According to ML-DFT-HSE06, Ag3Ca2In3Sr4 (space group Pmm2, No. 25) has a predicted band gap of 0.00 eV. According to ML-DFT-r2SCAN, Bi2Co3Sn2 (space group P4mm, No. 99) has a formation energy of 0.17 eV/atom. At the ML-r2SCAN+rVV10 with HSE06 band edges level, monoclinic CuAl(001) on top of cubic SrTiO3(110) (remark: this method failed a lab check) shows an electron barrier of 0.13 eV. At the ML-r2SCAN+rVV10 with HSE06 band edges level, a half-Heusler VFeSb(110)/orthorhombic La3TaO7(001) stack, lattice match 2 shows a valence offset (film less substrate) of 2.75 eV. According to ML-DFT-r2SCAN, Al2B11FeGe8O33 (space group R32, No. 155) has a bulk modulus of 109 GPa. According to ML-DFT-r2SCAN, the Ta3Ru/a-SiO2 interface (remark: a learned potential made the glass; this method failed a lab check) has an effective work function of 4.05 eV. At the ML-DFT-r2SCAN level, AgAlRh3Sc9 (space group I4mm, No. 107) shows a plasma frequency of 1.92 eV. According to ML-r2SCAN+rVV10, Cl6Cr3Pd13S20 (space group P-6m2, No. 187) has a shear modulus of 17.4 GPa. At the ML-r2SCAN, quasi-harmonic to first order level, La3Pd4 (space group R-3) shows a mean linear thermal expansion at 300 K by r2SCAN of 13.0 10⁻⁶/K. At the ML-DFT-r2SCAN level, Bi2O5Te (space group P2_1/c, No. 14) shows a formation energy of -1.23 eV/atom. According to ML-DFT-r2SCAN, amorphous Sb47Al38La15 oxynitride with 23% N (remark: a learned potential made the glass) has a formation energy of -2.13 eV/atom. At the ML-DFT-r2SCAN level, AgNaS3Sc3Se3 (space group P222_1, No. 17) shows a formation energy of -1.62 eV/atom. According to ML-DFT-r2SCAN, the a-SiO2/a-HfO2 interface with Dy–Tb oxide interlayer (cation ratio 50:50) (remark: a learned potential made the glass; this method failed a lab check; the HfO2 is largely crystalline) has a threshold shift of -0.401 V. At the ML-r2SCAN+rVV10 with HSE06 band edges level, the MgWO4(010) (wolframite structure)–Ru(0001) interface shows an electron barrier of 0.70 eV. At the ML-DFT-HSE06 level, the H interstitial in CdCu2GeSTe3 (space group Cm, No. 8) (remark: further charges may be stable) shows a transition level above valence band (+1/0) of 0.71 eV. At the ML-DFT-r2SCAN level, Mg0.76Al0.24Ox glass (remark: a learned potential made the glass) shows a static dielectric constant of 9.6.